Wherever a method is named below, the value is a machine-learned estimate of what it would give, not a calculation or measurement. Some random noise has been added.

For the neutral-pair binding energy (positive when the pair is more stable than its separate neutral parts) for a defect pair in SiGe, ordered as zinc blende (the real alloy is random) with one vanadium atom in an interstitial position next to the Nb_i defect, the surrogate HSE06 value is 0.7 eV.
According to surrogate r2SCAN+rVV10, the relaxed work of separation (cost per unit area of detaching the film, with the impurity on the more favourable face) for the Pt(111)-on-rutile-type SnO2(101) interface carrying 0.24 ML of O (remark: this method failed a lab check: a work of adhesion's change between two substrates) equals about 1.24 J/m2.
Method: surrogate HSE06; property: capture energy (drop in energy on adding one neutral interstitial to the neutral cluster); structure: interstitial Zr attached to a single PV defect in germanium; value: 3.08 eV.
The pair dissociation energy (energy needed to split the neutral pair into isolated neutral defects) obtained with surrogate HSE06 for a pair of adjacent defects in SiGe, ordered as zinc blende (the real alloy is random) comprising an extra F atom between lattice sites and the Re-on-Ge substitution is 0.9 eV.
With surrogate HSE06, the neutral complex binding energy for zinc-blende ZnS with As substituting for Zn sitting right next to interstitial Au is 3.4 eV.
The value we adopt for the surrogate HSE06 defect binding energy (pair and separate parts all uncharged, positive means bound) of GaN containing Nb substituting for Ga and the Sr_Ga substitutional defect as nearest neighbours is about 3.6 eV.
Turning to a vacancy on the Ga sublattice paired with the Cr_Ga substitutional defect at nearest-neighbour distance in GaP (F-43m), the surrogate HSE06 neutral binding energy (referenced to the two isolated neutral defects, positive if pairing is favoured) amounts to about 0.9 eV.
Q: What is the surrogate HSE06 pair binding energy for a complex of the N_i defect and a single Ba atom replacing Si at nearest-neighbour separation in SiGe (remark: all defects neutral)? A: 1.81 eV.
For the total association energy (energy released when the vacancy and all dopants come together, all species neutral) for the Be2SbV complex in silicon, the surrogate HSE06 value is 4.8 eV.
Note that the surrogate r2SCAN work of separation (relaxed separated slabs minus the joined interface, per unit area, with the impurity on its preferred side) for the Sr(111)/C-ended tungsten carbide-type WC(0001) boundary decorated with N at 0.57 monolayer coverage (remark: not checked against measurements) is 3.69 J/m².
Surrogate HSE06 puts the binding energy (drop in energy from two distant neutral defects to one neutral pair) for S substituting for Ge in the first coordination shell of Pd on a host lattice site in Ge at about 1.8 eV.
The surrogate HSE06 prediction for the defect binding energy (pair and separate parts all uncharged, positive means bound) of Se on the O sublattice and substitutional Zn on the Be site in adjacent positions in the wurtzite BeO lattice is 0.90 eV.
Our surrogate r2SCAN+rVV10 estimate of the work of separation for the Pd(111)/anti-CdI2-type Ta2C(01-12) interface with 8.8e14 atoms/cm² of N (remark: this method has passed no lab check, and failed one on pairs that react) is about 1.56 J/m².
Entry for one Co atom in place of a host Cd atom with Ru occupying one Cd site as its nearest neighbour in zinc-blende CdTe (remark: all defects neutral): surrogate HSE06 pairwise binding energy = 1.11 eV.
The entry for the Pt3Sn(111)/fluorite-type CaF2(111) junction incorporating 3.4e14 atoms/cm² of Cl (remark: not checked against measurements) records the surrogate r2SCAN impurity-modified work of separation as 0.04 J/m2.
For Al at an interstitial site paired with the Mn_Si substitutional defect at nearest-neighbour distance in SiGe, ordered as zinc blende (the real alloy is random), we find the surrogate HSE06 defect binding energy (pair and separate parts all uncharged, positive means bound) to be 2.30 eV.
